Estimates, from a fitted model

compound | ML-estimated bandgap [electron volts]
Li6Cu4SeO10 is 2.08
Zn0.6Hg0.4Se (Pna21) is 1.06
Ge0.9Si2.1N4 is 4.72
BaAgAsO3 is 2.90
BaAg2Ge0.98Sn0.02S4 is 2.02
Mn0.04Ca0.96ZnSO is 3.62
PPdS3 is 2.02
WS3 (tungsten(VI) sulfide) (P2_1/c, No. 14) is 1.64